Machine-learning estimates, not calculations

formula & functional & remark & W_sep [J/m2] \\
\hline
NiAs-type RhTe(101̄0) grown on orthorhombic CoB(210) & estimated r2SCAN+rVV10 & - & 1.74 \\
cubic BaNbO₃(110) grown on cubic LaNi₂(110) & estimated r2SCAN+rVV10 & - & 1.8 \\
cubic Li₂Te(111) grown on cubic GaP(110) & estimated r2SCAN+rVV10 & - & 0.43 \\
hexagonal Zr₅Al₃C(101̄0) grown on tetragonal BaMoO₄(001) & estimated r2SCAN+rVV10 & this method failed a lab check: work of separation & 1.06 \\
tetragonal SrWO₄(001) grown on trigonal BaMg₂As₂(0001) & estimated r2SCAN+rVV10 & - & 0.7 \\
cubic Ir(111) grown on hexagonal Ru(0001) & estimated r2SCAN+rVV10 & - & 6.3 \\
fcc Au(110) grown on trigonal Ag₂F(101̄0) & estimated r2SCAN+rVV10 & - & 1.66 \\
cubic NbRuSb(110) grown on zinc-blende ZnTe(100) & estimated r2SCAN+rVV10 & - & 1.27 \\
Tl(0001) on La2SiO5(100) (X1 oxyorthosilicate structure) & estimated r2SCAN+rVV10 & this method failed a lab check: a work of adhesion's change between two substrates & 0.59 \\
tetragonal Hf₃Te₂(001) grown on tetragonal SrWO₄(112) & estimated r2SCAN+rVV10 & this method failed a lab check: work of separation & 0.44 \\
Pd(001) on Cu2O(111) (cuprite structure) & estimated r2SCAN+rVV10 & this method failed a lab check: a work of adhesion's change between two substrates & 2.25 \\
ferroelectric orthorhombic ZrO₂(110) grown on hexagonal MgTe(112̄0) & estimated r2SCAN+rVV10 & - & 0.93 \\
tetragonal Na₂HgO₂(001) grown on cubic AgBr(100) & estimated r2SCAN+rVV10 & - & 0.38 \\
P4/mmm TiAlN2(001) [rock salt (100)] on Fm-3m GeTe(100) & estimated r2SCAN+rVV10 & this method failed a lab check: work of separation & 1.49 \\
orthorhombic HfTe₅(010) grown on hexagonal LiPd(101̄0) & estimated r2SCAN+rVV10 & - & 1.38 \\
cubic SrHg(110) grown on orthorhombic Sb₂S₃(100) & estimated r2SCAN+rVV10 & this method failed a lab check: work of separation & 1.22 \\
cubic Nb₃Al₂C(100) grown on cubic NbC(100) & estimated r2SCAN+rVV10 & - & 3.19 \\
hexagonal NiAs(101̄1) grown on hexagonal MoTe₂(0001) & estimated r2SCAN+rVV10 & this method failed a lab check: work of separation & 0.82 \\
I4/mmm In(110) on P63/mmc MnTe(10-10) & estimated r2SCAN+rVV10 & this method failed a lab check: work of separation & 0.58 \\
hexagonal Co(0001) grown on cubic YP(100) & estimated r2SCAN+rVV10 & - & 2.16 \\
cubic Pd₃Sn(111) grown on body-centered tetragonal In(101) & estimated r2SCAN+rVV10 & - & 2.19 \\
hexagonal MoTe₂(0001) grown on orthorhombic KO(111) & estimated r2SCAN+rVV10 & - & 0.27 \\
quartz-type SiO₂(0001)–Ce(111) interface & estimated r2SCAN+rVV10 & this method failed a lab check: a work of adhesion's change between two substrates & 0.42 \\
rhombohedral NaInS₂(101̄4) grown on tetragonal HfO₂(001) & estimated r2SCAN+rVV10 & - & 0.61 \\
cubic Ir(111) grown on hexagonal Sr(0001) & estimated r2SCAN+rVV10 & - & 3.05 \\
P-3m1 Ti2O(01-11) on Fd-3m LaPt2(111) & estimated r2SCAN+rVV10 & - & 2.65 \\
rhombohedral Sb(011̄5) grown on orthorhombic Ag₂BaSnSe₄(010) & estimated r2SCAN+rVV10 & this method failed a lab check: work of separation & 0.32 \\
R-3m NaTmS2(0001) on P63/mmc TlInS2(0001) & estimated r2SCAN+rVV10 & - & 0.93 \\
Pm-3m YbHg(100) on Pnma IrGe(011) & estimated r2SCAN+rVV10 & - & 2.95 \\
rhombohedral Y₂C(0001) grown on hexagonal CaAgAs(101̄0) & estimated r2SCAN+rVV10 & this method failed a lab check: work of separation & 2.29 \\
orthorhombic CaAg(001) grown on rhombohedral Ba₃As₂O₈(011̄2) & estimated r2SCAN+rVV10 & this method failed a lab check: work of separation & 1.25 \\
tetragonal AgAlSe₂(103) grown on hexagonal LiO(0001) & estimated r2SCAN+rVV10 & - & 0.51 \\